Rough figures, taken from calculations and perturbed at random

Formula, Case, Method, Remark, Result
monoclinic hafnium(IV) oxide, Y at the Hf position neighboring Al at the Hf position, approximate hybrid DFT (HSE06), the host may rearrange around Al_Hf–Y_Hf(0), E_bind for neutral defects (positive = bound) 1.87 eV
anatase titanium(IV) oxide, H interstitial defect neighboring Y at the Ti position, approximate hybrid DFT (HSE06), -, E_bind for (Y_Ti-H_i)^{1+} formed from Y_Ti^{0} + H_i^{1+} (positive = bound) 0.63 eV